A fitted model's guesses for real and hypothetical materials.

We ran ML-r²SCANh on a neutral nitrogen vacancy in Nb3GaN (Cmcm) (in the nitrogen-rich limit) and found that its E_f is 3.13 eV. We ran ML-r²SCAN on a neutral sulfur vacancy in Y2AgS (C2) (in the sulfur-rich limit) and found that its E_f is 4.88 eV. When a neutral Se vacancy in KDyCdSe3 (P321) (Se-rich) is calculated with ML-r²SCAN+rVV10, the E_f is 2.82 eV. When a neutral oxygen vacancy in Sr2Sb2O7 (Cmcm) (in the oxygen-rich limit) is calculated with ML-r²SCAN, the E_f is 3.42 eV. We ran ML-r²SCAN+U on a neutral oxygen vacancy in Sr2Li3Fe5Si9O29 (P2_1) (in the oxygen-rich limit) and found that its E_f is 3.80 eV. We ran ML-r²SCAN on a neutral oxygen vacancy in PuO2 (P-1) (in the oxygen-rich limit) and found that its E_f is 4.39 eV. We ran ML-r²SCAN+rVV10 on a neutral sulfur vacancy in Cu2GeSe2S (Cc) (in the sulfur-rich limit) and found that its E_f is 1.87 eV. When a neutral silver vacancy in La5Cu4Ag (P4/mmm) (in the silver-rich limit) is calculated with ML-r²SCAN, the E_f is 0.74 eV. When a neutral strontium vacancy in Sr3N (P6_3/mcm) (in the strontium-rich limit) is calculated with ML-r²SCAN+rVV10, the E_f is 1.48 eV. We ran ML-r²SCAN+rVV10 on a neutral zinc vacancy in Ag2ZnSiSe4 (Pc) (in the zinc-rich limit) and found that its E_f is 2.79 eV. When a neutral cobalt vacancy in ilmenite CoTiO3 (in the cobalt-rich limit) is calculated with ML-r²SCAN+U, the E_f is 3.94 eV. When a neutral ruthenium vacancy in CuRu7 (P-6m2) (in the ruthenium-rich limit) is calculated with ML-r²SCAN, the E_f is 2.15 eV. When a neutral selenium vacancy in GeSe (R3m) (in the selenium-rich limit) is calculated with ML-r²SCAN+D4, the E_f is 2.32 eV. When a neutral selenium vacancy in Au4C2SeS (P-1) (in the selenium-rich limit) is calculated with ML-r²SCAN, the E_f is 1.80 eV. When a neutral Ce vacancy in SmAuCeTl (F-43m) (Ce-rich) is calculated with ML-r²SCAN, the E_f is 1.82 eV. We ran ML-r²SCAN+rVV10 on a neutral tellurium vacancy in HgBe4Te5 (I-4m2) (in the tellurium-rich limit) and found that its E_f is 1.71 eV. We ran ML-r²SCAN on a neutral ruthenium vacancy in Ru7Sb (Im-3m) (in the ruthenium-rich limit) and found that its E_f is 0.99 eV. We ran ML-r²SCAN on a neutral O vacancy in Na2Zr9C6O6 (C2/m) (O-rich) and found that its E_f is 5.99 eV. When a neutral titanium vacancy in Ti2InC MAX phase (in the titanium-rich limit) is calculated with ML-r²SCAN, the E_f is 5.03 eV. We ran ML-r²SCAN+rVV10 on a neutral selenium vacancy in TiPoSe (P2_1/m) (in the selenium-rich limit) and found that its E_f is 3.23 eV. We ran ML-r²SCAN on a neutral palladium vacancy in La3Pd2ZnIn3 (P-62m) (in the palladium-rich limit) and found that its E_f is 1.74 eV. We ran ML-r²SCAN on a neutral oxygen vacancy in Ba7Bi8O24 (I4/mmm) (in the oxygen-rich limit) and found that its E_f is 0.95 eV. When a neutral iron vacancy in Mg2Fe12P7 (Pm) (in the iron-rich limit) is calculated with ML-r²SCAN, the E_f is 0.39 eV. We ran ML-r²SCAN on a neutral beryllium vacancy in NiCu2Be3 (P-3m1) (in the beryllium-rich limit) and found that its E_f is 1.06 eV.